ML estimates for known or invented materials

At the ML-DFT-r2SCAN level, 26.1Al2O3–24.3Y2O3–23.5Ta2O5–26.1SiO2 glass (mol%) (remark: a learned potential made the glass) shows a formation energy E_f of -3.2 eV atom⁻¹.
According to an ML model of a dielectric-dependent hybrid + SOC, the interface of K0.5Ag0.5TaO3 with Ba0.5Pb0.5ZrO3, (001) orientation, at the in-plane lattice constant of CaZrO3 (remark: this method failed a lab check) has a VBM of K0.5Ag0.5TaO3 relative to Ba0.5Pb0.5ZrO3 of -0.5 eV.
At the ML-r²SCAN+rVV10 level, a (110)-oriented calcium monoselenide surface (Fm-3m) (from the bulk band edges) shows an ionization energy of 5.0 eV.
At the ML-DFT-r2SCAN level, MnGa7 (P-6m2) shows a resistivity ρ at 300 K of 34 μΩ-cm.
According to ML-DFT-r2SCAN, Mg2Rh3Al9 (C2/c) (remark: without LO-TO splitting) has a top zone-centre optical mode of 425 1/cm.
At the ML-r²SCAN+U level, Np2Ge3O8 (P4_332) shows a shear modulus G of 31 GPa.
At the ML-HSE06 + SOC level, In0.0625Al0.9375As0.6875P0.3125/Si on Si(001) (remark: this method failed a lab check) shows a VBM of In0.0625Al0.9375As0.6875P0.3125 relative to Si of -0.1 eV.
At the ML-r²SCAN+rVV10 with HSE06 band edges level, a Pnnm CaBr2(010)/I4_1/a SrMoO4(112) heterostructure shows a VBM of CaBr2 relative to SrMoO4 of 1.4 eV.
At the ML-r²SCAN+rVV10 with HSE06 band edges level, monolayer HfS2 on Ca2N (remark: this method failed a lab check) shows an n-type Schottky barrier height of 0.2 eV.
According to ML-DFT-r2SCAN, CaBe(AsO4)F (C2/c) has an ion-clamped dielectric constant of 2.8.
At the ML model of a learned potential level, amorphous Ga11Ge7Sb9Se73 shows a density ρ of 4.5 g/cm^3.
According to ML-DFT-r2SCAN, HfNbC (Pnma) has a shear modulus G of 103 GPa.
At the ML-r²SCAN+rVV10 level, a neutral V(Al) center in rubidium tetrafluoroaluminate (P4/mbm) (Al-rich growth conditions) shows a ΔEf of 16.3 eV.
According to ML-DFT-r2SCAN, La5Ru2Ag (I4/mcm) has a plasma frequency ωp of 2.3 eV.
At the ML-DFT-HSE06 level, a (010)-oriented Mn(VO)2(PO4)2 surface (Fdd2) (from the bulk band edges) shows an ionization energy of 7.6 eV.
According to ML-DFT-r2SCAN, a (123)-oriented Ti15MnZn3MoPt18 surface (Immm) has a work function of 4.5 eV.
According to an ML model of the study of a defect (r²SCAN, against HSE06's band edges), interstitial Ag in NiSi64 (R-3m) (remark: further charges may be stable) has a defect formation energy (DFE) with EF at the center of the band gap, under defect-favoring growth conditions of 2.2 eV.
According to ML-r²SCAN with hybrid band edges, the Y0.7Zr0.3O1.41N0.16/GaN heterojunction (remark: a learned potential made the glass; this method failed a lab check) has an electron injection barrier of 1.4 eV.
At the ML-DFT-HSE06 level, Bi2ZnO4 (P4_2/mbc) shows an estimated band gap Eg of 3.6 eV.
At the ML-r²SCAN+U level, NaCoTaO4 (C2/m) shows a conduction-band effective mass of 3 m_e.
According to ML-r²SCAN+rVV10 with HSE06 band edges, RuAl(110) bonded to KCl(110) has an n-type Schottky barrier height of 2.4 eV.
At the ML-DFT-r2SCAN level, the (0001) surface of ZnIr3 (R-3m) shows a work function of 5.0 eV.
According to ML-r²SCAN+rVV10 with HSE06 band edges, the Bi(01-12)–single-layer WS2 interface (remark: this method failed a lab check) has an n-type Schottky barrier height of 0.5 eV.
According to ML-r²SCAN+rVV10, Sn0.96B0.04O0.969N0.674 glass (remark: a learned potential made the glass) has a Young's modulus of 106 GPa.
At the ML-r²SCANh level, KHI2 (Pmn21) shows a low-frequency dielectric constant of 7.
At the ML-r²SCAN+rVV10 with HSE06 band edges level, a Zn(Ca) center in Ca2ZnSe3 (Cc) (optimal growth conditions for forming the defect) (remark: further charges may be stable) shows a formation energy ΔEf with the Fermi level at the center of the bandgap of 0.3 eV.
According to ML-r²SCAN with hybrid band edges, the Zr0.8Mg0.2O1.8/single-layer MoS2 heterojunction (remark: a learned potential made the glass; this method failed a lab check) has an electron injection barrier of 2.3 eV.
At the ML-r²SCAN+rVV10 level, ScHfO3F (P2_1/c) shows an estimated band gap Eg of 4.7 eV.
At the ML-HSE06 + SOC level, the interface of In0.5Ga0.5As0.9375Sb0.0625 with InAlAs (In fraction 0.25), (001) orientation, at the in-plane lattice constant of GaAs (remark: this method failed a lab check) shows a CBM of In0.25Al0.75As relative to In0.5Ga0.5As0.9375Sb0.0625 of 0.6 eV.
At the ML-HSE06 + SOC level, Hg0.5Mg0.5Te/MgS0.4375Te0.5625 on CdTe(001) (remark: this method failed a lab check) shows a CBM of MgS0.4375Te0.5625 relative to Hg0.5Mg0.5Te of 0.9 eV.
According to ML-DFT-HSE06, Sr7Ca21Sc2TeS30 (P2_1) has an ion-clamped dielectric constant of 4.6.
According to ML-DFT-r2SCAN, InYN2 (Pmc2_1) has an average linear thermal expansion coefficient at 300 K of 4 ppm/°C.